Surrogate-model predictions

According to ML-predicted HSE06, a single Be atom replacing Ga with a single Na atom replacing In as its nearest neighbour in crystalline InGaZnO4, with Ga and Zn ordered in rows (remark: shallow levels aren't counted) has a ε(0/-1) above the valence band maximum of 0.72 eV.

At the surrogate HSE06 level, the Be_C-Ni_i pair in cubic diamond (C) (remark: shallow levels aren't counted) shows a transition level above valence band (-1/-2) of 5.11 eV.

According to surrogate HSE06, the Br_Ge-Sn_Ge pair in alpha-Ge (remark: shallow levels aren't counted) has a ε(+2/+1) − E_V of 0.28 eV.

At the ML-predicted HSE06 level, Nb on Zr's site next to Ni on Zr's site in ZrSiO4 (I41/amd) (remark: shallow levels aren't counted) shows a ε(0/-1) − E_V of 1.62 eV.

At the estimated HSE06 level, the K_Sc-N_O complex in bixbyite Sc2O3 (remark: shallow levels aren't counted) shows a E(-2/-3) − E_VBM of 3.33 eV.

According to estimated HSE06, a complex of Mg at a site normally held by Si and a single In atom replacing Si at nearest-neighbour separation in silicon (remark: shallow levels aren't counted) has a 0/-1 level relative to the VBM of 0.56 eV.

According to ML-estimated HSE06, the Sn_Zr-Y_Zr pair in monoclinic ZrO2 (remark: shallow levels aren't counted) has a transition level above valence band (-1/-3) of 4.38 eV.

According to ML-HSE06, La on Hf's site next to Si on Zr's site in Hf0.5Zr0.5O2 in hafnia's polar orthorhombic form, with Hf and Zr in alternate (001) planes (remark: shallow levels aren't counted) has a ε(0/-1) referenced to the valence band edge of 1.09 eV.

At the surrogate HSE06 level, C on La's site next to interstitial Al in rhombohedral LaAlO3 (R-3c) (remark: shallow levels aren't counted) shows a ε(0/-1) above the valence band maximum of 4.06 eV.

At the ML-predicted HSE06 level, a complex of germanium in place of one zinc atom and the sulfur vacancy in zinc-blende ZnS (F-43m) (remark: shallow levels aren't counted) shows a +2/0 charge-state transition energy above the VBM of 1.65 eV.

At the ML-HSE06 level, Ag on the Ge site next to substitutional Sb on the Ge sublattice in α-quartz GeO2 (P3121) (remark: shallow levels aren't counted) shows a -1/-2 level, VBM-referenced of 3.04 eV.

According to ML-predicted HSE06, the La_Ga substitutional defect in the first coordination shell of Y occupying one Ga site in hexagonal GaN (remark: shallow levels aren't counted) has a transition level above valence band (+1/0) of 0.23 eV.